# Neural-network predictions for possibly hypothetical materials (not simulated directly)

* PbHf2GeO8 (I-42m, No. 121): ML-HSE predicted band-gap energy 2.82 eV
* amorphous HfO2-TiO2-SiO2-Ta2O5 (25.1 mol% TiO2, 12.6 mol% SiO2 and 4.7 mol% Ta2O5, balance HfO2): ML-r²SCAN with HSE06's shift (remark: a learned potential made the glass; this method failed a lab check) predicted Tauc optical gap 4.38 eV
* amorphous Ga33Ge12Te55: ML-r²SCAN with HSE06's shift (remark: a learned potential made the glass; this method failed a lab check) predicted Tauc optical gap 0.87 eV
* amorphous Se58Ge25Te17: ML-r²SCAN+rVV10 (remark: a learned potential made the glass) density ρ 4.44 g/cc
* Be3V2O8 (C2): an ML model of a calculation of effective masses (r²SCAN on HSE06's structure, without spin-orbit coupling) mean hole effective mass mh* 3.7 mₑ
* V2FeIr9(110) (P4/mmm, No. 123): ML-r²SCAN WF 4.72 eV
* Sr2CaSbO6(010) (P21/c, No. 14): ML-r²SCAN surface energy 0.91 J m-2
* LaOF(101) (P4/nmm) grown on MgSe2(110) (Pa-3), lattice match 2: ML-r²SCAN+rVV10 with HSE06 band edges valence band discontinuity ΔEv (positive if higher in LaOF) -1.91 eV